Estimated by a model fitted to DFT

{"compound": "half-Heusler ZrCoBi(110) covered by fcc gold(100)", "method": "surrogate r2SCAN+rVV10", "remark": "this method failed a lab check: work of separation", "interface separation energy [J m⁻²]": 2.36}
{"compound": "rhombohedral PdCoO2(0001) covered by rhombohedral B13C2(0001)", "method": "surrogate r2SCAN+rVV10", "interface separation energy [J m⁻²]": 6.14}
{"compound": "rhombohedral neodymium aluminate (10-11) covered by cubic thorium mononitride (111)", "method": "surrogate r2SCAN+rVV10", "remark": "this method failed a lab check: work of separation", "interface separation energy [J m⁻²]": 1.82}
{"compound": "Pm-3m LaZn(100) on P4/mmm TiAlN2(001) [rock salt (100)]", "method": "surrogate r2SCAN+rVV10", "interface separation energy [J m⁻²]": 2.13}
{"compound": "orthorhombic Y4C5(010) covered by rhombohedral Pd20Te7(11-20)", "method": "surrogate r2SCAN+rVV10", "interface separation energy [J m⁻²]": 3.04}
{"compound": "copper(001)/molybdenum disilicide (110)", "method": "surrogate r2SCAN+rVV10", "remark": "this method has passed no lab check, and failed one on pairs that react", "work of interfacial separation per unit area [J m⁻²]": 3.32}
{"compound": "Im-3m Cr(110) on P42/mnm GeO2(100)", "method": "surrogate r2SCAN+rVV10", "remark": "this method failed a lab check: work of separation", "interface separation energy [J m⁻²]": 3.67}
{"compound": "bcc niobium(110) covered by Td-WTe2(001)", "method": "surrogate r2SCAN+rVV10", "interface separation energy [J m⁻²]": 1.62}
{"compound": "double perovskite tricalcium tungstate (10-1) covered by orthorhombic YGe3(010)", "method": "surrogate r2SCAN+rVV10", "remark": "this method failed a lab check: work of separation", "interface separation energy [J m⁻²]": 1.75}
{"compound": "NaCl-type lutetium nitride (100) covered by hexagonal SrAg5(10-10)", "method": "surrogate r2SCAN+rVV10", "remark": "this method failed a lab check: work of separation", "interface separation energy [J m⁻²]": 1.08}
{"compound": "face-centered cubic nickel(110) covered by fcc gold(111)", "method": "surrogate r2SCAN+rVV10", "interface separation energy [J m⁻²]": 3.25}
{"compound": "cubic Li2AgSb(100) covered by rock-salt nickel oxide (100)", "method": "surrogate r2SCAN+rVV10", "interface separation energy [J m⁻²]": 0.98}
{"compound": "I-42m Cu2CdSiTe4(001) on Pa-3 PtAs2(100)", "method": "surrogate r2SCAN+rVV10", "interface separation energy [J m⁻²]": 0.89}
{"compound": "cubic cobalt aluminide (100) covered by hexagonal hafnium(10-10)", "method": "surrogate r2SCAN+rVV10", "interface separation energy [J m⁻²]": 5.66}
{"compound": "tetragonal zinc germanium arsenide (100) covered by tetragonal AlInP2(001) [zincblende (100)]", "method": "surrogate r2SCAN+rVV10", "interface separation energy [J m⁻²]": 2.37}
{"compound": "Pnma SrSnO3(001) on P63/mmc MoSe2(0001)", "method": "surrogate r2SCAN+rVV10", "interface separation energy [J m⁻²]": 0.42}
{"compound": "cubic argon(111) covered by hexagonal Ru7B3(0001)", "method": "surrogate r2SCAN+rVV10", "remark": "this method failed a lab check: work of separation", "interface separation energy [J m⁻²]": 0.23}
{"compound": "titanium nitride (001)/β-gallia-structured alumina(100)", "method": "surrogate r2SCAN+rVV10", "remark": "this method failed a lab check: a work of adhesion's change between two substrates", "work of interfacial separation per unit area [J m⁻²]": 0.61}
{"compound": "lead(001)/boron oxide (01−11)", "method": "surrogate r2SCAN+rVV10", "remark": "this method failed a lab check: a work of adhesion's change between two substrates", "work of interfacial separation per unit area [J m⁻²]": 0.26}
{"compound": "P63/mmc RhTe(10-10) on I4/mmm Cs2HgO2(110)", "method": "surrogate r2SCAN+rVV10", "remark": "this method failed a lab check: work of separation", "interface separation energy [J m⁻²]": 0.33}
{"compound": "P63/mmc Ti2GaC(0001) on P42/mnm RuO2(100)", "method": "surrogate r2SCAN+rVV10", "interface separation energy [J m⁻²]": 5.49}
{"compound": "A15 Nb3Te(111) covered by fluorite-type nickel disilicide (111)", "method": "surrogate r2SCAN+rVV10", "interface separation energy [J m⁻²]": 3.51}
{"compound": "thallium(0001)/zinc blende-structured boron nitride (110)", "method": "surrogate r2SCAN+rVV10", "remark": "this method failed its lab check", "work of interfacial separation per unit area [J m⁻²]": 0.74}
{"compound": "hexagonal molybdenum disulfide (0001) covered by rhombohedral MgB9N(0001)", "method": "surrogate r2SCAN+rVV10", "interface separation energy [J m⁻²]": 0.7}
{"compound": "tetragonal barium titanate (210) covered by β′-TaRu(111)", "method": "surrogate r2SCAN+rVV10", "remark": "this method failed a lab check: work of separation", "interface separation energy [J m⁻²]": 2.49}
{"compound": "kesterite CZTS(001) covered by orthorhombic Bi2GeO5(100)", "method": "surrogate r2SCAN+rVV10", "interface separation energy [J m⁻²]": 0.86}
{"compound": "cubic lithium sulfide (110) covered by hexagonal Ta2GaC(0001)", "method": "surrogate r2SCAN+rVV10", "remark": "this method failed a lab check: work of separation", "interface separation energy [J m⁻²]": 1.53}
{"compound": "tetragonal KAgO(110) covered by hexagonal hafnium diboride (11-20)", "method": "surrogate r2SCAN+rVV10", "remark": "this method failed a lab check: work of separation", "interface separation energy [J m⁻²]": 1.79}
{"compound": "cubic TiIr3(110) covered by hcp lutetium(10-10)", "method": "surrogate r2SCAN+rVV10", "interface separation energy [J m⁻²]": 5.32}
{"compound": "rock-salt cadmium oxide (100) covered by triclinic Fe3Al2Si3(001)", "method": "surrogate r2SCAN+rVV10", "interface separation energy [J m⁻²]": 2.09}
{"compound": "body-centered tetragonal indium(001) covered by cubic MgAg(100)", "method": "surrogate r2SCAN+rVV10", "interface separation energy [J m⁻²]": 1.85}
{"compound": "tetragonal silver aluminum sulfide (110) covered by CsCl-type NdCd(110)", "method": "surrogate r2SCAN+rVV10", "remark": "this method failed a lab check: work of separation", "interface separation energy [J m⁻²]": 1.51}